Machine-learning estimates, not calculations

[ML-r2SCAN+rVV10] HfRu(110) [Pm-3m]/LiF(100) [Fm-3m] (remark: this method failed a lab check: work of separation): work of separation = 0.55 J/m²
[ML-r2SCAN+rVV10] PtCoO2(11-20) [R-3m]/Pt(110) [Fm-3m]: work of separation = 2.74 J/m²
[ML-r2SCAN+rVV10] Fm-3m ErAs(100) on Im-3m Fe(100): work of separation = 2.77 J/m²
[ML-r2SCAN+rVV10] Zr3AlN(021) [Cmcm]/VB(010) [Cmcm]: work of separation = 4.64 J/m²
[ML-r2SCAN+rVV10] R-3m Bi2Se3(0001) on R-3m RbDyS2(0001): work of separation = 0.28 J/m²
[ML-r2SCAN+rVV10] Im-3m Nb(110) on Pm-3m Ca3BiN(110) (remark: this method failed a lab check: work of separation): work of separation = 1.12 J/m²
[ML-r2SCAN+rVV10] WN(0001) [P-6m2]/Ti2InN(0001) [P6_3/mmc]: work of separation = 6.86 J/m²
[ML-r2SCAN+rVV10] In(001) [I4/mmm]/SrAu2O4(110) [I4_1/a] (remark: this method failed a lab check: work of separation): work of separation = 2.76 J/m²
[ML-r2SCAN+rVV10] TiAl(001) [P4/mmm]/CuS2(110) [Pa-3]: work of separation = 5.49 J/m²
[ML-r2SCAN+rVV10] HfW2(100) [Fd-3m]/NiS(11-20) [R3m]: work of separation = 4.16 J/m²
[ML-r2SCAN+rVV10] TaN(10-10) [P-6m2]/YSi(010) [Cmcm]: work of separation = 2.24 J/m²
[ML-r2SCAN+rVV10] Cmcm TaB(010) on R-3m SnSb2Te4(0001) (remark: this method failed a lab check: work of separation): work of separation = 2.88 J/m²
[ML-r2SCAN+rVV10] Ba2NF(01-12) [R-3m]/TlSe(100) [I4/mcm]: work of separation = 0.62 J/m²
[ML-r2SCAN+rVV10] P212121 As2O5(100) on P4/nmm TmOI(001): work of separation = 0.28 J/m²
[ML-r2SCAN+rVV10] ZrS(001) [P4/nmm]/OsAl2(001) [I4/mmm] (remark: this method failed a lab check: work of separation): work of separation = 1.06 J/m²
[ML-r2SCAN+rVV10] F-43m ZnS(110) on Pnma TcP3(100): work of separation = 1.24 J/m²
[ML-r2SCAN+rVV10] LaCu2(0001) [P6/mmm]/TiTc(100) [Pm-3m]: work of separation = 3.63 J/m²
[ML-r2SCAN+rVV10] LaMg(111) [Pm-3m]/CaMg2Bi2(10-11) [P-3m1] (remark: this method failed a lab check: work of separation): work of separation = 1.17 J/m²
[ML-r2SCAN+rVV10] NaYS2(10-14) [R-3m]/PbTiO3(100) [Pm-3m]: work of separation = 1.77 J/m²
[ML-r2SCAN+rVV10] Ti(10-10) [P6_3/mmc]/IrO2(101) [P4_2/mnm]: work of separation = 7.1 J/m²
[ML-r2SCAN+rVV10] CuZn(110) on Sc2O3(110) (bixbyite structure) (remark: this method failed a lab check: a work of adhesion's change between two substrates): work of separation = 0.94 J/m²
[ML-r2SCAN+rVV10] Ti2GaC(0001) [P6_3/mmc]/MgCl2(0001) [P-3m1] (remark: this method failed a lab check: work of separation): work of separation = 0.44 J/m²
[ML-r2SCAN+rVV10] ZnWO4(010) [P2/c]/BaSe(100) [Fm-3m]: work of separation = 0.93 J/m²
[ML-r2SCAN+rVV10] KAuO2(010) [Pmmm]/CaNb2O4(100) [Pbcm]: work of separation = 1.81 J/m²